To the reader: each result here is what a machine-learned model estimates the named functional would give, not a calculation or measurement. Some random noise has been added.

Density functional theory with ML-HSE06 hybrid DFT puts the trapping energy (energy released when the neutral cluster binds one more neutral interstitial) for Sc at an interstitial site attached to a vacancy with four Ge on neighbouring lattice sites in diamond cubic Si (#227) at 2.64 eV.
At the ML-r2SCAN+rVV10 level, the work of adhesion (energy per area to part the interface into relaxed surfaces, leaving the impurity where the energy is lower) for the Cd(0001)-on-B-terminated Ta2B(001) (CuAl2 structure) interface carrying 8.0e14 atoms/cm² of H (remark: this method has passed no lab check, and failed one on pairs that react) is about 1.1 J/m2.
For reference, the ML-HSE06 hybrid DFT binding energy Eb (neutral pair from neutral constituents, energy released on pairing) for a gallium–gallium defect pair (Ga_Ge–Ga_Ge) in α-germanium is -0.1 eV.
The ML-r2SCAN meta-GGA number for the dopant segregation energy (positive if the dopant prefers the semiconductor interior to every interface site) of B at a site normally held by Si sitting between the Ta2Si (CuAl2 type) film and the Si(100) surface (remark: an idealized interface) is -1.05 eV.
For a single Ge3V defect in diamond cubic Si, we find the ML-HSE06 hybrid DFT vacancy-dopant cluster binding energy (amount by which the neutral cluster lies below all its isolated neutral parts) to be 1.35 eV.
ML-HSE06 hybrid DFT puts the binding energy E_b (isolated defects minus complex) for neutral defects for substitutional C on the Te site neighboring Ag at an interstitial site in zinc blende cadmium(II) telluride (F-43m) at 1.61 eV.
[ML-r2SCAN meta-GGA] The segregation energy (negative when the best interface site is more stable than a site inside the semiconductor) for an interface between Ir2Si and Si(111) containing an extra Ti atom between lattice sites (remark: an idealized interface) is -3.0 eV.
Note on B occupying one Si site at the interface between Al2O3 and Si(100) (remark: an idealized interface; a learned potential made the glass): segregation energy per atom (most stable interface position minus a position inside the semiconductor) with ML-r2SCAN meta-GGA is -0.6 eV.
At the ML-r2SCAN+rVV10 level, the relaxed work of separation (impurity left on the energetically preferred surface) for In(101) on Hf-terminated SrHfO3(101) (orthorhombic perovskite structure) with an amount of F equivalent to 0.43 ML trapped beneath the film (remark: this method failed a lab check: a work of adhesion's change between two substrates) is about 1.6 J/m2.
For a Be_{Ge}-Mn_{i} pair in zinc blende SiGe (F-43m, ordered alloy phase), ML-HSE06 hybrid DFT gives the pairing energy (isolated defects minus complex) for neutral pair from neutral constituents as about 1.76 eV.
The E_b (positive means attraction) for neutral defects for the complex formed by a F-on-Ge substitution and a H-on-Si substitution (FGe–HSi) in zinc blende Si0.5Ge0.5 (alloy with ordered site occupancy), according to ML-HSE06 hybrid DFT, is 2.43 eV.
ML-r2SCAN meta-GGA relaxed separation energy per unit area for the La(111)/PdSi(011) (MnP structure) interface after the addition of P at an areal density of 8.5 nm^-2 (remark: not checked against measurements): 1.21 J/m2.
Within ML-r2SCAN meta-GGA, the interfacial segregation energy for As occupying one Ge site at the interface of Al2Si2O7 on Ge(100) (remark: an idealized interface; a learned potential made the glass) comes to -0.3 eV.
The table lists the ML-r2SCAN meta-GGA work of separation after relaxation for Cr(110) on Y2O3(110) (bixbyite structure) with Cl at 3.8 atoms per nm² where the two meet (remark: not checked against measurements) as about 0.71 J/m2.
